| Compound | Theory | Remark | Effective metal work function [eV] |
|---|---|---|---|
| LuAl gate electrode on amorphous ZrO₂ | ML-r2SCAN meta-GGA | a learned potential made the glass; this method failed a lab check | 3.62 |